ZrNb$_8$ in P-31m by ML-r2SCAN+rVV10 => energy of formation 0.1 eV/atom
Hf$_4$AgSn in P4/mcc by ML-DFT (r2SCAN) => plasma frequency 3.0 eV
CaSc$_3$Si$_2$(121) in Imma by ML-DFT (r2SCAN) => surface energy 1.1 J/m2
amorphous La59Co29Hf12 oxide by ML-r2SCAN with HSE06's shift (remark: a learned potential made the glass; this method failed a lab check) => estimated Tauc gap 4.2 eV
a-HfO$_2$–IrMg interface by ML-DFT (r2SCAN) (remark: a learned potential made the glass; this method failed a lab check) => effective work function 3.5 eV
amorphous Mg0.8Nb0.2O1.11N0.12 on monolayer WS2 by ML-r2SCAN with hybrid band edges (remark: a learned potential made the glass; this method failed a lab check) => electron barrier 2.3 eV
In$_2$Ga$_3$Bi in C2/m by ML-DFT (r2SCAN) => energy of formation 0.1 eV/atom
Al$_{0.1875}$Ga$_{0.8125}$As/In$_{0.125}$Ga$_{0.875}$As$_{0.4375}$P$_{0.5625}$ heterojunction, coherently strained to (001)-oriented GaAs by ML-HSE06 with spin–orbit coupling (remark: this method failed a lab check) => electron barrier from the first layer into the second 0.1 eV